These calculated values have been blurred a little, so none is exact.

The approximate DFT-HSE06 result for the binding energy (positive if they attract) (between neutral defects) of an O$_{i}$-Te$_{Si}$ pair in Si is about 0.3 eV.
The segregation energy (from the interior of In0.25Ga0.75As) that approximate DFT-r2SCAN assigns to N_As at the In$_{0.25}$Ga$_{0.75}$As/GaAs(001) interface (1.56×10¹⁴ per cm²) is about -0.03 eV.
For Al_Ge or Al_Si at the Si$_{0.5}$Ge$_{0.5}$/Ge(001) heterointerface (1.55×10¹⁴ per cm²) (remark: the alloy is an ordered stand-in), we find the approximate DFT-r2SCAN energy relative to the main interface site (in place of Ge, in the sixth atomic layer of Ge) to be 0.00 eV.
Approximate DFT-HSE06 segregation energy (from the interior of In0.5Ga0.5As) for Ga- or In-site Mg at the In$_{0.5}$Ga$_{0.5}$As-on-InP(001) interface (1.43×10¹⁴ per cm²): about 0.1 eV.
For a v$_{Zn}$-Cl$_{Te}$ pair in TeZn (remark: the host may rearrange around Cl_Te(-1)), approximate DFT-HSE06 gives the binding energy (positive if they attract) (Fermi level at the conduction band's bottom) as about 0.5 eV.
The hole barrier from the lower sheet into the upper that approximate r2SCAN+rVV10 with HSE06 band edges assigns to a MgAl$_{2}$S$_{4}$/MoTe$_{2}$ heterobilayer (remark: this method failed a lab check: barrier for holes) is 0.90 eV.
Here the electron barrier from the first layer into the second for the Al$_{0.875}$Ga$_{0.125}$As$_{0.8125}$P$_{0.1875}$/GaAs heterojunction (substrate: GaAs(001)) is given by approximate HSE06+SOC as about 0.03 eV.
For a system consisting of diffusion of Ca-site Sn via Ca vacancies in fluorite-type CaF$_{2}$ (net charge 0), the approximate DFT-r2SCAN top of the highest hop in which the guest moves is about 1.55 eV.
According to approximate DFT-r2SCAN, the top of the highest hop in which the guest moves for Co migration by the vacancy mechanism in Nb (Im-3m, bcc, on Nb's site, paired with a vacancy of Nb) equals about 2.0 eV.
This section concerns a v$_{O}$-Zr$_{Ga}$ pair in β-Ga$_{2}$O$_{3}$, whose metastable transition level below conduction band (+2/+1) in approximate DFT-HSE06 is 2.32 eV.
